Estimates from a network trained on simulations for real and hypothetical materials:

Calculations on the indium arsenide/In0.125Al0.625Ga0.25As0.5Sb0.5 heterojunction (substrate: InP(001)) with ML-HSE06 + spin-orbit coupling (remark: this method failed a lab check) yield a hole barrier from the first layer into the second of 0.0 eV. Calculations on the ZnxCd1−xSe (x = 0.3125)/HgxCd1−xSe (x = 0.5625) heterojunction (substrate: GaSb(110)) with ML-HSE06 + spin-orbit coupling (remark: this method failed a lab check) yield a hole barrier from the first layer into the second of -0.3 eV. With ML-HSE06 + spin-orbit coupling, we obtain for the In0.0625Al0.6875Ga0.25As/Al0.4375Ga0.5625As0.8125P0.1875 heterojunction (substrate: InP(001)) (remark: this method failed a lab check) a hole barrier from the first layer into the second of -0.1 eV. With ML-HSE06 + spin-orbit coupling, we obtain for the InxAl1−xSb (x = 0.25)/InxGa1−xP (x = 0.3125) heterojunction (substrate: In0.75Al0.25As(110)) (remark: this method failed a lab check) a hole barrier from the first layer into the second of 0.7 eV. With ML-HSE06 + spin-orbit coupling, we obtain for the In0.125Al0.6875Ga0.1875As/AlxGa1−xAs (x = 0.6875) heterojunction (substrate: AlAs0.6875Sb0.3125(001)) (remark: this method failed a lab check) a hole barrier from the first layer into the second of 0.0 eV. With ML-HSE06 + spin-orbit coupling, we obtain for the Cd0.5625Mg0.4375Se0.75Te0.25/cadmium selenide heterojunction (substrate: GaAs0.625Sb0.375(110)) (remark: this method failed a lab check) a hole barrier from the first layer into the second of 0.1 eV. Calculations on Si0.03125Ge0.96875/AlP on AlAs0.375P0.625(001) with ML-HSE06 + spin-orbit coupling (remark: this method failed a lab check) yield a hole barrier from the first layer into the second of 1.8 eV. Calculations on the indium arsenide/Zn0.3125Mg0.6875Se0.4375Te0.5625 heterojunction (substrate: GaSb(001)) with ML-HSE06 + spin-orbit coupling (remark: this method failed a lab check) yield a hole barrier from the first layer into the second of 0.8 eV. Calculations on the AlxGa1−xAs (x = 0.25)/AlxGa1−xAs (x = 0.5625) heterojunction (substrate: GaAs(110)) with ML-HSE06 + spin-orbit coupling (remark: this method failed a lab check) yield a hole barrier from the first layer into the second of 0.2 eV. Calculations on the InxGa1−xAs (x = 0.375)/AlxGa1−xAs (x = 0.875) heterojunction (substrate: InP(001)) with ML-HSE06 + spin-orbit coupling (remark: this method failed a lab check) yield a hole barrier from the first layer into the second of 0.4 eV. With ML-HSE06 + spin-orbit coupling, we obtain for the GaAs1−xSbx (x = 0.3125)/Al0.1875Ga0.8125As0.8125Sb0.1875 heterojunction (substrate: In0.75Ga0.25P(001)) (remark: this method failed a lab check) a hole barrier from the first layer into the second of 0.2 eV. With ML-HSE06 + spin-orbit coupling, we obtain for the AlxGa1−xAs (x = 0.0625)/AlAs1−xSbx (x = 0.3125) heterojunction (substrate: Al0.75Ga0.25As(110)) (remark: this method failed a lab check) a hole barrier from the first layer into the second of -0.1 eV. With ML-HSE06 + spin-orbit coupling, we obtain for the aluminum arsenide/Si0.78125Ge0.09375Sn0.125 heterojunction (substrate: Si(110)) (remark: this method failed a lab check) a hole barrier from the first layer into the second of -0.7 eV. Calculations on the ZnSe1−xTex (x = 0.6875)/MgSe1−xTex (x = 0.6875) heterojunction (substrate: MgSe0.3125Te0.6875(001)) with ML-HSE06 + spin-orbit coupling (remark: this method failed a lab check) yield a hole barrier from the first layer into the second of 0.8 eV. With ML-HSE06 + spin-orbit coupling, we obtain for the AlxGa1−xSb (x = 0.75)/InxAl1−xAs (x = 0.875) heterojunction (substrate: InAs(001)) (remark: this method failed a lab check) a hole barrier from the first layer into the second of 0.4 eV. Calculations on the InxAl1−xAs (x = 0.5)/In0.625Ga0.375As0.5Sb0.5 heterojunction (substrate: GaAs(001)) with ML-HSE06 + spin-orbit coupling (remark: this method failed a lab check) yield a hole barrier from the first layer into the second of -1.0 eV. With ML-HSE06 + spin-orbit coupling, we obtain for the germanium/Si1−xGex (x = 0.21875) heterojunction (substrate: Si(110)) (remark: this method failed a lab check) a hole barrier from the first layer into the second of 0.9 eV. With ML-HSE06 + spin-orbit coupling, we obtain for the In0.25Ga0.75As0.75Sb0.25/InxAl1−xAs (x = 0.8125) heterojunction (substrate: In0.125Al0.875Sb(001)) (remark: this method failed a lab check) a hole barrier from the first layer into the second of 0.4 eV. With ML-HSE06 + spin-orbit coupling, we obtain for the In0.25Ga0.75As0.5625P0.4375/In0.375Al0.5Ga0.125As heterojunction (substrate: GaAs(001)) (remark: this method failed a lab check) a hole barrier from the first layer into the second of 0.0 eV. Calculations on the In0.3125Al0.625Ga0.0625P/Al0.5Ga0.5As0.8125P0.1875 heterojunction (substrate: GaAs(001)) with ML-HSE06 + spin-orbit coupling (remark: this method failed a lab check) yield a hole barrier from the first layer into the second of -0.4 eV. With ML-HSE06 + spin-orbit coupling, we obtain for Si0.125Ge0.875/Zn0.1875Mg0.8125S on Ge0.9Sn0.1(001) (remark: this method failed a lab check) a hole barrier from the first layer into the second of 2.4 eV. With ML-HSE06 + spin-orbit coupling, we obtain for the In0.1875Ga0.8125As0.5Sb0.5/indium phosphide heterojunction (substrate: GaAs(001)) (remark: this method failed a lab check) a hole barrier from the first layer into the second of 1.0 eV. With ML-HSE06 + spin-orbit coupling, we obtain for the In0.3125Ga0.6875P0.4375Sb0.5625/InxAl1−xAs (x = 0.375) heterojunction (substrate: InP(001)) (remark: this method failed a lab check) a hole barrier from the first layer into the second of 0.7 eV. With ML-HSE06 + spin-orbit coupling, we obtain for the indium antimonide/InxGa1−xAs (x = 0.875) heterojunction (substrate: InAs(001)) (remark: this method failed a lab check) a hole barrier from the first layer into the second of 0.9 eV.